# Values estimated by a neural network for known or invented materials

* Ti2InC (P63/mmc, no. 194): ML-PBEsol + SOC electron-phonon resistivity at 300 K 12 μΩ-cm
* Ca5LuNi6P3 (P42/mnm): ML-DFT-r2SCAN ħω_p (r²SCAN) 2.4 eV
* YScAu4 (P4/mmm), (001) surface: ML-DFT-r2SCAN workfunction 4.6 eV
* Nb12IrGa3 (Pmmm, no. 47): ML-DFT-r2SCAN direction-averaged coefficient of linear thermal expansion (CLTE) at 300 K 7 ppm/K
* BaMg2Si2O7 (C2/c, no. 15): ML-DFT-r2SCAN static k value 9
* BaLaCd8Ge4 (P-1, no. 2): ML-DFT-r2SCAN plasma frequency ωp 2.9 eV
* amorphous Mg15Ga6Se44Te35: ML-r²SCAN+D3 (remark: a learned potential made the glass) estimated energy gap excluding band tails 1.2 eV
* Tc4CN (P-6m2): ML-DFT-r2SCAN incompressibility 361 GPa
* ZnBe2Te3 (Imm2), temperature: 300: ML-r²SCAN+rVV10 r2SCAN-BTE orientationally averaged lattice thermal conductivity at 300 K in the isotopically pure limit 26 W m-1 K-1
* SnO2(100) (rutile structure) covered by NiAl(110): ML-r²SCAN+rVV10 (remark: this method failed a lab check) W_sep 2.1 J/m2
* Ba8HfZrTi2Pt4O24 (R3m, no. 160): ML-r²SCAN+rVV10 effective hole mass 4 m₀
* monolayer PbI2 on PtTe2: ML-r²SCAN+rVV10 unrelaxed W_sep 0.2 J/m2